Rough figures, taken from calculations and perturbed at random

compound & space group & system & functional & remark & result \\
\hline
hafnium zirconium oxide HfZrO$_4$ & Pc, #7 & substitutional Ga impurity at the Hf site adjacent to a substitutional Al impurity at the Zr site ($\mathrm{Ga_{Hf}}$–$\mathrm{Al_{Zr}}$), alloy in an ordered configuration & approximate HSE & some electrons of Al_Zr–Ga_Hf(-4) may be the host's own; the host may rearrange around Al_Zr–Ga_Hf(-4); some electrons of Ga_Hf(-3) may be the host's own; the host may rearrange around Ga_Hf(-3) & binding energy E$_b$ for $\mathrm{Al_{Zr}}$′ + $\mathrm{Ga_{Hf}}$′′′ ⇌ ($\mathrm{Al_{Zr}}$–$\mathrm{Ga_{Hf}}$)′′′′ (energy cost of separating the pair) 0.12 eV \\
Ge & - & substitutional C adjacent to substitutional C ($\mathrm{C_{Ge}}$–$\mathrm{C_{Ge}}$) & approximate HSE & - & binding energy E$_b$ for $\mathrm{C_{Ge}}^{×}$ + $\mathrm{C_{Ge}}^{×}$ + 3 e⁻ ⇌ ($\mathrm{C_{Ge}}$–$\mathrm{C_{Ge}}$)′′′ (energy cost of separating the pair) -0.24 eV \\
4H-SiC & P6$_3$mc, #186 & substitutional O impurity at the C site adjacent to a substitutional B impurity at the C site ($\mathrm{O_{C}}$–$\mathrm{B_{C}}$) & approximate HSE & - & binding energy E$_b$ for $\mathrm{B_{C}}$′ + $\mathrm{O_{C}}^{×}$ ⇌ ($\mathrm{B_{C}}$–$\mathrm{O_{C}}$)′ (energy cost of separating the pair) 0.5 eV \\
gallium nitride GaN & - & F interstitial defect adjacent to a substitutional F impurity at the N site ($\mathrm{F_{i}}$–$\mathrm{F_{N}}$) & approximate HSE & F_i can rearrange into a lower defect & binding energy E$_b$ for neutral defects (energy cost of separating the pair) 4.22 eV \\
C & Fd-3m & O on C's site next to O on C's site & approximate HSE & - & binding energy E$_b$ for neutral defects (energy cost of separating the pair) 4.51 eV \\
aluminum nitride AlN & - & substitutional Ti impurity at the Al site adjacent to a substitutional Ga impurity at the Al site ($\mathrm{Ti_{Al}}$–$\mathrm{Ga_{Al}}$) & approximate HSE & - & binding energy E$_b$ for $\mathrm{Ga_{Al}}^{×}$ + $\mathrm{Ti_{Al}}^{•}$ ⇌ ($\mathrm{Ga_{Al}}$–$\mathrm{Ti_{Al}}$)$^{•}$ (energy cost of separating the pair) -0.07 eV \\
hafnium oxide HfO$_2$ & Pca2$_1$, #29 & substitutional Ta impurity at the Hf site adjacent to a substitutional C impurity at the O site ($\mathrm{Ta_{Hf}}$–$\mathrm{C_{O}}$) & approximate HSE & the host may rearrange around C_O–Ta_Hf(+5); the host may rearrange around C_O(+4) & binding energy E$_b$ for $\mathrm{C_{O}}^{••••}$ + $\mathrm{Ta_{Hf}}^{•}$ ⇌ ($\mathrm{C_{O}}$–$\mathrm{Ta_{Hf}}$)$^{•••••}$ (energy cost of separating the pair) 0.23 eV \\
Si & - & Si interstitial adjacent to substitutional Ge ($\mathrm{Si_{i}}$–$\mathrm{Ge_{Si}}$) & approximate HSE & - & binding energy E$_b$ for $\mathrm{Ge_{Si}}^{×}$ + $\mathrm{Si_{i}}^{×}$ ⇌ ($\mathrm{Ge_{Si}}$–$\mathrm{Si_{i}}$)$^{×}$ (energy cost of separating the pair) 0.43 eV \\